NbSn₂ deposited on AlN(0001) by ML-r2SCAN => interface energy 2.03 J/m²
TaNi3 on AlGaAs2(001) by ML-r2SCAN with HSE06 band edges (remark: this method failed a lab check) => electron barrier 0.96 eV
Zn₄Co₃TcRh₂ (space group R3̄, No. 148) by ML-r2SCAN => formation energy -0.08 eV/atom
Ti3Zn2Al2 (space group Cmmm) by ML-r2SCAN => plasma frequency 2.80 eV
monoclinic BiVO₄(010) covered by tetragonal InGaAs₂(100) [zincblende (110)] by ML-r2SCAN+rVV10 with HSE06 band edges => valence offset (film less substrate) 2.55 eV
ScCr₂N₃ (space group P3̄m1, No. 164) by ML-r2SCAN => formation energy -1.28 eV/atom
Cd₂Si₂SbAs₃ (space group C2, No. 5), aluminum substitutional on silicon by ML-HSE06 (remark: further charges may be stable) => transition level above valence band (0/-1) 0.01 eV
Hf3Ta on amorphous ZrO2 by ML-r2SCAN (remark: a learned potential made the glass) => unrelaxed work of separation 4.48 J/m²
Ca₂ZnN₂ (space group P2₁/c, No. 14), temperature: 300 K by ML-r2SCAN => isotopically pure lattice thermal conductivity 5.9 W/(m K)
La₅O₇(AsO₃) (space group P2₁/c, No. 14) by ML-r2SCAN => bulk modulus 102 GPa
CdTi₄(PO₄)₆ (022̄1) surface (space group R3̄, No. 148), from the bulk band edges by ML-HSE06 => ionization energy 9.38 eV
Ca₂Bi₂O₇ (space group Pnma, No. 62) by ML-r2SCAN => predicted band gap 0.97 eV
a-Sb₅₂P₂₄S₂₄ (at.%) by ML-r2SCAN+rVV10 (remark: a learned potential made the glass) => Young's modulus 29.5 GPa
amorphous Si78B22 oxynitride with 10% N by ML-r2SCAN+rVV10 (remark: a learned potential made the glass) => Young's modulus 66 GPa
Sr₀.₅Ba₀.₅HfO₃/BiScO₃ interface grown on SrSnO₃(001) by an ML model of a dielectric-dependent hybrid + SOC (remark: this method failed a lab check) => electron barrier from the first layer into the second -1.26 eV
TlY(SeO4)2 (space group P-3m1) by ML-HSE06 (remark: without LO-TO splitting) => highest zone-center phonon frequency 1008 cm-1
HfMg₂Ga₆IrO₁₅ (132) surface (space group P1̄, No. 2), from the bulk band edges by ML-r2SCAN+U => ionization energy 5.82 eV
In₈C (space group P3̄m1, No. 164) by ML-r2SCAN => phonon-limited resistivity at 300 K 25.0 μΩ cm
Mg₂SnO₄ (space group Fd3̄m, No. 227), temperature: 300 K by ML-r2SCAN => isotopically pure lattice thermal conductivity 27.0 W/(m K)
a-Nb₂O₅–ZrO₂–La₂O₃ (79.8 mol% Nb₂O₅, 16.5 mol% ZrO₂, 3.7 mol% La₂O₃) by ML-r2SCAN (remark: a learned potential made the glass) => static dielectric constant 23.9
LaPd12Bi3 (space group P4/mmm), La and Pd on each other's sites, charge: 0 by ML-r2SCAN => energy to exchange two nearby atoms 1.95 eV
Ru2B3 on Ge(110) by ML-r2SCAN => interface energy 1.15 J/m²
Ca₂YGaTe₅ (310) surface (space group Cmc2₁, No. 36) by ML-r2SCAN+rVV10 => ionization energy 5.12 eV
Na₂Mn(IO₃)₆ (space group P3, No. 143), phosphorus substitutional on oxygen by ML-r2SCAN with HSE06 band edges (remark: further charges may be stable) => transition level above valence band (0/-1) 2.56 eV
Zn₀.₆₈₇₅Mg₀.₃₁₂₅O/GaN interface grown on GaN(0001) by ML-HSE06 + SOC (remark: this method failed a lab check) => electron barrier from the first layer into the second -0.08 eV
Cs3Ca2SnSb5Se11S2 (space group P-1) by ML-r2SCAN+rVV10 => mean electron effective mass 0.55 m_e
K2GeSe3 (space group C2/m) by ML-r2SCAN => electronic permittivity by r2SCAN 4.12
Cs9PTe3 (space group Pm-3m) by ML-r2SCAN+rVV10 => bulk modulus 12.3 GPa
IrZn₅SnGe (100) surface (space group Pm, No. 6) by ML-RPBE => adsorption energy of N by RPBE 0.89 eV
tetragonal AgInSe₂(110) covered by antifluorite K₂S(110), coincidence cell 2 by ML-r2SCAN+rVV10 with HSE06 band edges => valence offset (film less substrate) -0.92 eV
Ca5AuTe4 (space group I4/m), (310) surface by an ML model of the study of adsorption in HSE06 (starting from r2SCAN+rVV10's structures) => adsorption energy of O by HSE06 -0.54 eV
Cs₂GeCl₄ (131) surface (space group C2/m, No. 12) by ML-r2SCAN+rVV10 => ionization energy 5.53 eV